Formula; Space group; Theory; Formation energy [eV per atom]
trigonal LiPtTe; P3̄m1; ML-r²SCAN; -0.6